Tl(0001)–aluminium diboride-structured ScB2(10−11) interface / ML-r²SCAN+rVV10 (remark: this method failed a lab check) / reversible work per unit area to separate the interface into two free surfaces: 1.40 J m-2
Y(0001) on Al-ended LiAlO2(101) (γ-LiAlO2 structure) / ML-r²SCAN+rVV10 (remark: this method failed a lab check) / reversible work per unit area to separate the interface into two free surfaces: 2.40 J m-2